| crystal | symmetry | theory | electrical resistivity at 300 K [μΩ cm] |
|---|---|---|---|
| cubic VPt$_{3}$ | Pm$\bar{3}$m, #221 | ML-GGA-PBEsol | 17.5 |